Surrogate-model predictions

{"formula": "TmTl (100) [Pm-3m] deposited on Cu2MgSiS4 (010) [Pmn2_1]", "xc": "ML-estimated r2SCAN+rVV10", "remark": "this method failed a lab check: work of separation", "interface separation energy [J/m^2]": 1.95}